Properties predicted by machine learning for possibly hypothetical materials.

| Compound | Symmetry | Case | Method | Remark | Result |
|---|---|---|---|---|---|
| Ba$_{4}$Zr$_{3}$TiO$_{12}$(100) slab | I4mm | - | ML-r²SCAN+rVV10 | - | γ$_{surf}$ 1.34 J/m² |
| interface between Os(0001) and Ti-terminated 312 MAX-structured Ti$_{3}$AlC$_{2}$(0001) | - | - | ML-r²SCAN+rVV10 | this method failed a lab check | interface separation energy 5.91 J/m² |
| R3m GeTe(11-20) on C2/c Nb2O5(100) | - | - | ML-r²SCAN+rVV10 with HSE06 band edges | - | valence band offset of GeTe with respect to Nb$_{2}$O$_{5}$ 3.95 eV |
| TaB/InAlP$_{2}$(110) stack | - | - | ML-r²SCAN | - | specific interfacial energy 1.78 J/m² |
| Zr$_{2}$TiGe$_{2}$(201) slab | P4/mbm | - | ML-r²SCAN+rVV10 | - | workfunction 4.17 eV |
| NiSi$_{3}$P$_{4}$ | Cm | - | ML-r²SCAN+rVV10 | - | α$_{V}$/3 at 300 K 5.3 ×10⁻⁶ K⁻¹ |
| KAcTe2 | R-3m | temperature: 300 | ML-r²SCAN | - | κ$_{L}$ (avg., isotopically pure, 300 K, r2SCAN-BTE) 2.33 W m⁻¹ K⁻¹ |
| amorphous In13Se64Te23 | - | - | ML-r²SCAN with HSE06's shift | a learned potential made the glass; this method failed a lab check | estimated Tauc bandgap E$_{g}$ 0.91 eV |
| ZrB$_{12}$/InGaAs$_{2}$(001) stack | - | - | ML-r²SCAN with HSE06 band edges | this method failed a lab check | Schottky barrier height for electrons -0.18 eV |
| C$_{11}$H$_{12}$N$_{4}$O$_{8}$Zn$_{2}$ | P-1 | - | ML-r²SCAN+rVV10 | - | formation energy -0.58 eV/atom |
| PrDy$_{3}$Ni$_{8}$B$_{8}$C$_{4}$(10-1) slab | P2/m | - | ML-RPBE | - | ΔE$_{ads}$(HCOO) at the RPBE level -2.57 eV |
| interface between Cr(110) and spinel-structured MgAl$_{2}$O$_{4}$(001) | - | - | ML-r²SCAN+rVV10 with HSE06 band edges | - | Schottky barrier height for electrons 2.68 eV |
| Cu$_{6}$ZnFe$_{2}$Si$_{3}$S$_{12}$ | I-4 | Zn_S + S_Zn antisite pair, charge: 0 | ML-r²SCAN | - | energy cost of swapping two nearby atoms 4.32 eV |
| Bi$_{7}$Ni$_{3}$GaLaO$_{24}$ | P2/c | - | ML-r²SCAN+U | - | formation energy -1.29 eV/atom |
| Sb | Fm-3m | dilute S dopant | ML-r²SCAN | - | enthalpy of solution from the pure element 0.14 eV |
| ScCoGe | P4/nmm | - | ML-r²SCAN | - | formation energy -0.66 eV/atom |